## BaO(100) (Fm-3m)/AlInAs<sub>2</sub>(112) (P-4m2) [zincblende (110)]
ML-r2SCAN+rVV10 with HSE06 band edges results
VBO (BaO − AlInAs<sub>2</sub>): -1.0 eV

## triclinic PaO(BO<sub>3</sub>) (#2)
ML-r2SCAN+rVV10 results
m<sub>h</sub>: 2.1 mₑ

## interface of BaSnO<sub>3</sub> with PbTi<sub>0.75</sub>Zr<sub>0.25</sub>O<sub>3</sub>, strained to PbZrO<sub>3</sub> (001)
an ML model of a dielectric-dependent hybrid + SOC results
remark: this method failed a lab check
CBO (PbZr<sub>0.25</sub>Ti<sub>0.75</sub>O<sub>3</sub> − BaSnO<sub>3</sub>): 0.7 eV

## monoclinic NaCaB<sub>5</sub>O<sub>9</sub> (#14)
ML-r2SCAN meta-GGA results
m<sub>h</sub>: 13 mₑ

## melt-quenched amorphous As<sub>36</sub>Ga<sub>13</sub>P<sub>51</sub>
ML-r2SCAN with HSE06's shift results
remark: a learned potential made the glass; this method failed a lab check
predicted E<sub>Tauc</sub>: 1.5 eV

## melt-quenched amorphous BHfO<sub>x</sub>N<sub>y</sub> (B:Hf = 71:29, O:N = 41:59)
ML-r2SCAN+rVV10 results
remark: a learned potential made the glass
ΔE<sub>f</sub>: -1.8 eV atom⁻¹

## Rb4Co6O5 (P-62c)
ML-r2SCAN+U results
shear modulus μ: 13 GPa

## amorphous SiO<sub>2</sub>/HfO<sub>2</sub> with a mixed-oxide dipole layer (75% Gd, 25% Pm)
ML-r2SCAN meta-GGA results
remark: a learned potential made the glass; this method failed a lab check; the HfO2 is largely crystalline
threshold voltage shift ΔV<sub>th</sub>: -0.48 V